Machine-learning estimates for real and hypothetical materials (not first-principles results).

At the ML-HSE06+SOC level, the In<sub>0.75</sub>Ga<sub>0.25</sub>As<sub>0.8125</sub>P<sub>0.1875</sub>/InP interface on a (110) CdSe substrate (remark: this method failed a lab check) shows a barrier height for electrons going from In<sub>0.75</sub>Ga<sub>0.25</sub>As<sub>0.8125</sub>P<sub>0.1875</sub> to InP of 0.3 eV.

At the ML-r²SCAN level, monoclinic MgCd<sub>2</sub>Te<sub>3</sub> (space group Cc, #9) shows a hole mass of 0.8 m_e.

At the ML-r²SCAN+rVV10 with HSE06 band edges level, Cu incorporated on the Mg sublattice in orthorhombic SrMg<sub>2</sub>MnSe<sub>4</sub> (space group Cmcm, #63) (in the growth that favours it most) (remark: further charges may be stable) shows an energy of defect formation with the Fermi level at the gap centre of 0.3 eV.

According to ML-r²SCAN+rVV10 with HSE06 band edges, a ZrSiS contact to ML α-In<sub>2</sub>Se<sub>3</sub> (octahedral In down) (remark: this method failed a lab check) has an electron barrier height of -0.2 eV.